Within ML-r2SCAN, B$_{3}$In$_{6}$Rh$_{3}$Ru$_{18}$Zr in I-4m2, no. 119 is found to have a ħω_p of 2.83 eV.
HoHfZrP3 in R-3m was studied in ML-r2SCAN, where its ħω_p equals 4.81 eV.
Ba8Pt5Si in I-4 was studied in ML-r2SCAN+rVV10, where its ħω_p equals 1.55 eV.
Ba3Zr2Zn9Fe6Te6 in I-4m2 was studied in ML-r2SCAN, where its ħω_p equals 1.65 eV.
Al$_{6}$Co$_{5}$Mn in Cmmm, no. 65 was studied in ML-r2SCAN, where its ħω_p equals 3.46 eV.
Within ML-r2SCAN, NbAl2Ru in P4/mmm is found to have a ħω_p of 5.41 eV.
Al$_{3}$NiY$_{10}$ in P6$_{3}$/mmc, no. 194 was studied in ML-r2SCAN, where its ħω_p equals 1.45 eV.
Ca$_{4}$Cu$_{2}$Ga in C2/m, no. 12 was studied in ML-r2SCAN, where its ħω_p equals 3.19 eV.